Machine-learning estimates, not calculations

Q: What does ML-predicted hybrid DFT (HSE06) give for migration of the bismuth interstitial in BN (P63/mmc, #194) (hexagonal, charge state +1)?
A: The migration barrier is 0.21 eV.

Q: What does ML-estimated hybrid DFT (HSE06) give for scandium on the germanium site adjacent to a missing oxygen atom in rutile GeO2 (P42/mnm, #136) (remark: shallow levels aren't counted)?
A: The transition level below conduction band (+1/-1) is 0.76 eV.

Q: What does ML-estimated hybrid DFT (HSE06) give for lanthanum on the hafnium site adjacent to a missing hafnium atom in ordered Hf0.5Zr0.5O2 (Pc, #7) (ordered alloy structure)?
A: The binding energy (positive if they attract) (La_Hf(-1) + v_Hf(0) → La_Hf–v_Hf(-1)) is 0.86 eV.

Q: What does surrogate hybrid DFT (HSE06) give for calcium on the zinc site adjacent to tin on the zinc site in ZnO?
A: The binding energy (positive if they attract) (Ca_Zn(0) + Sn_Zn(+2) → Ca_Zn–Sn_Zn(+2)) is 0.08 eV.

Task: estimate the ML-estimated hybrid DFT (HSE06) result for niobium on the silicon site adjacent to interstitial fluorine in alpha-quartz SiO2 (P3221, #154) (remark: shallow levels aren't counted).
Answer: transition level above valence band (+1/0) 0.6 eV

Task: estimate the surrogate DFT (r2SCAN) result for migration of the zirconium interstitial in ZnS (F-43m, #216) (zinc-blende, charge state +1).
Answer: migration barrier 1.4 eV

Task: estimate the ML-estimated hybrid DFT (HSE06) result for F on As's site next to Si on Al's site in zinc-blende AlAs (F-43m).
Answer: binding energy (positive if they attract) (F_As(-2) + Si_Al(+1) → F_As–Si_Al(-1)) 1.51 eV

Q: What does estimated hybrid DFT (HSE06) give for molybdenum on the aluminum site adjacent to interstitial vanadium in rhombohedral LaAlO3 (R-3c, #167)?
A: The binding energy (positive if they attract) (Mo_Al(+3) + vanadium_i(+3) → Mo_Al–vanadium_i(+6)) is -1.24 eV.

Task: estimate the ML-estimated hybrid DFT (HSE06) result for fluorine on the oxygen site adjacent to selenium on the oxygen site in monoclinic HfO2 (P21/c, #14).
Answer: binding energy (positive if they attract) (F_O(+1) + Se_O(+4) → F_O–Se_O(+5)) -0.58 eV

Task: estimate the ML-estimated hybrid DFT (HSE06) result for nitrogen on the oxygen site adjacent to phosphorus on the oxygen site in MgO (remark: shallow levels aren't counted).
Answer: transition level above valence band (0/-1) 3.49 eV

Q: What does surrogate DFT (r2SCAN) give for migration of the nickel interstitial in ZrO2 (P42/nmc, #137) (tetragonal, charge state +1)?
A: The migration barrier is 1.61 eV.

Q: What does ML-predicted hybrid DFT (HSE06) give for niobium on the aluminum site adjacent to a missing aluminum atom in theta-Al2O3 (C2/m, #12) (remark: shallow levels aren't counted)?
A: The transition level above valence band (-1/-2) is 4.74 eV.

Q: What does ML-predicted hybrid DFT (HSE06) give for interstitial oxygen adjacent to interstitial oxygen in Ge?
A: The binding energy (positive if they attract) (O_i(0) + O_i(0) → O_i–O_i(0)) is 0.6 eV.

Task: estimate the estimated hybrid DFT (HSE06) result for aluminum on the calcium site adjacent to interstitial cobalt in CaF2 (Fm-3m, #225).
Answer: binding energy (positive if they attract) (Al_Ca(+1) + Co_i(+2) → Al_Ca–Co_i(+3)) -0.25 eV

Q: What does ML-estimated DFT (r2SCAN) give for migration of the P_{Ga}–v_{Ga} pair in GaN (charge state -1)?
A: The migration barrier is 3.52 eV.

Task: estimate the ML-estimated DFT (r2SCAN) result for In migration by the interstitial mechanism in SiC (F-43m) (3C, charge +3).
Answer: migration barrier 2.85 eV

Q: What does ML-predicted hybrid DFT (HSE06) give for substitutional ruthenium adjacent to interstitial lithium in C (Fd-3m, #227) (remark: shallow levels aren't counted)?
A: The transition level above valence band (0/-1) is 4.3 eV.

Q: What does ML-predicted hybrid DFT (HSE06) give for silicon on the tungsten site adjacent to interstitial nickel in tungstenite (WS2) (P63/mmc, #194) (remark: shallow levels aren't counted)?
A: The transition level above valence band (-1/-2) is 1.4 eV.

Q: What does ML-estimated hybrid DFT (HSE06) give for Ti on O's site next to Zn on Ti's site in rutile TiO2 (P42/mnm)?
A: The binding energy (positive if they attract) (Fermi level at mid-gap) is 1.85 eV.

Task: estimate the ML-predicted DFT (r2SCAN) result for Zr migration by the interstitial mechanism in YF3 (Pnma) (orthorhombic, charge +4).
Answer: migration barrier 2.33 eV

Q: What does surrogate hybrid DFT (HSE06) give for phosphorus on the lanthanum site adjacent to interstitial hydrogen in A-La2O3?
A: The binding energy (positive if they attract) (P_La(+2) + H_i(-1) → P_La–H_i(+1)) is 1.51 eV.

Q: What does surrogate DFT (r2SCAN) give for migration of the Li_{Ru}–v_{Ru} pair in Ru?
A: The migration barrier is 1.86 eV.

Q: What does ML-DFT (r2SCAN) give for Te migration by the vacancy mechanism in Y2O3 (Ia-3) (bixbyite, on O's site, paired with a vacancy of O, charge +2)?
A: The migration barrier is 2.45 eV.

Task: estimate the ML-hybrid DFT (HSE06) result for arsenic on the nitrogen site adjacent to interstitial carbon in beta-Si3N4 (P63/m, #176).
Answer: binding energy (positive if they attract) (As_N(0) + C_i(-2) → As_N–C_i(-2)) 0.85 eV

Q: What does ML-predicted hybrid DFT (HSE06) give for molybdenum on the silicon site adjacent to interstitial iron in sinoite (Si2N2O) (remark: shallow levels aren't counted)?
A: The transition level above valence band (-1/-2) is 5.85 eV.

Q: What does ML-predicted hybrid DFT (HSE06) give for migration of the yttrium interstitial in SnO (P4/nmm, #129) (tetragonal, charge state +3)?
A: The migration barrier is 1 eV.

Task: estimate the ML-predicted hybrid DFT (HSE06) result for tin on the zinc site adjacent to a missing zinc atom in ZnSe.
Answer: binding energy (positive if they attract) (Sn_Zn(+2) + v_Zn(-2) → Sn_Zn–v_Zn(0)) 1.63 eV

Task: estimate the ML-predicted hybrid DFT (HSE06) result for beryllium on the silicon site adjacent to tin on the silicon site in zircon-type ZrSiO4.
Answer: binding energy (positive if they attract) (Be_Si(0) + Sn_Si(0) → Be_Si–Sn_Si(0)) 0.46 eV

Task: estimate the ML-hybrid DFT (HSE06) result for vanadium migration by the interstitial mechanism in SnO2 (P42/mnm) (rutile, charge +5).
Answer: migration barrier 0.68 eV

Q: What does surrogate hybrid DFT (HSE06) give for calcium on the gallium site adjacent to phosphorus on the oxygen site in beta-Ga2O3 (C2/m, #12)?
A: The binding energy (positive if they attract) (Ca_Ga(-1) + P_O(0) → Ca_Ga–P_O(-1)) is -0.22 eV.

Task: estimate the ML-hybrid DFT (HSE06) result for niobium on the indium site adjacent to strontium on the indium site in InP.
Answer: binding energy (positive if they attract) (Nb_In(0) + Sr_In(-1) → Nb_In–Sr_In(-1)) 0.15 eV

Task: estimate the ML-estimated hybrid DFT (HSE06) result for aluminum on the gallium site adjacent to a native zinc interstitial in InGaZnO4 (P2/m, #10) (ordered alloy structure).
Answer: binding energy (positive if they attract) (Al_Ga(0) + Zn_i(+2) → Al_Ga–Zn_i(+2)) 0.16 eV